These calculated values have been blurred a little, so none is exact

polar orthorhombic HfO2, Si on Hf's site next to interstitial O by approximate HSE06 -> +1/0 thermodynamic level below the CBM 4.8 eV
alpha-quartz SiO2 (P3221), complex of N at an O site and P in place of one Si atom by approximate HSE06 (remark: the host may rearrange around N_O–P_Si(-2)) -> CBM-referenced depth of ε(0/-2) 0.81 eV
sapphire (Al2O3), Ge_Al substitution by approximate HSE06 -> transition level below conduction band (+1/-1) 2.22 eV
fluorite CeO2, vacant oxygen site by approximate HSE06 (remark: a lower state of v_O(+1) may be missing) -> depth of the +2/+1 level below the CBM 0.69 eV
Cu2O (Pn-3m), complex of a Na_Cu substitution and a hydrogen interstitial by approximate HSE06 (remark: Na_Cu–H_i(-1) is lower with its parts further apart) -> CBM-referenced depth of ε(0/-1) 0.18 eV
Hf0.5Zr0.5O2 in hafnia's polar orthorhombic form, with Hf and Zr in alternate (001) planes, O vacancy as a nearest neighbour of the La-on-Hf substitution by approximate HSE06 -> transition level below conduction band (-1/-2) -0.15 eV